Approximate values from a learned model for known or invented materials (not first-principles results).

[ML-hybrid DFT (HSE06)] scheelite-type CaSeO4 (101) surface, from the bulk band edges: valence band maximum below the vacuum level = 7.67 eV
[ML-hybrid DFT (HSE06)] Mn2V3Sb(PO4)6 (P1), (012) surface, from the bulk band edges: valence band maximum below the vacuum level = 7.06 eV
[ML-hybrid DFT (HSE06)] HgCaO2 (31-1) surface (C2/m), from the bulk band edges: valence band maximum below the vacuum level = 6.02 eV
[ML-r2SCAN+rVV10] GaSbS4 (001) surface (P2/m), from the bulk band edges: valence band maximum below the vacuum level = 6.56 eV
[ML-hybrid DFT (HSE06)] NaSeF5 (11-2) surface (C2/c), from the bulk band edges: valence band maximum below the vacuum level = 8.82 eV
[ML-DFT (r2SCAN)] Ba2AlTaO6 (11-20) surface (R-3), from the bulk band edges: valence band maximum below the vacuum level = 6.56 eV
[ML-DFT (r2SCAN)] RhRuF6 (01-12) surface (P3m1), from the bulk band edges: valence band maximum below the vacuum level = 7.00 eV
[ML-r2SCAN+rVV10] Cs2CuBr2Cl2 (100) surface (Cmce), from the bulk band edges: valence band maximum below the vacuum level = 5.16 eV
[ML-DFT (r2SCAN)] olivine Fe2GeS4 (011) surface, from the bulk band edges: valence band maximum below the vacuum level = 5.26 eV
[ML-r2SCAN+rVV10] GaS3 (P21/m), (001) surface, from the bulk band edges: valence band maximum below the vacuum level = 5.77 eV
[ML-DFT (r2SCAN)] Pb6SiO8 (100) surface (F-43m), from the bulk band edges: valence band maximum below the vacuum level = 5.14 eV
[ML-hybrid DFT (HSE06)] K2Cu3Ge4SiO14 (1-20) surface (P-1), from the bulk band edges: valence band maximum below the vacuum level = 7.49 eV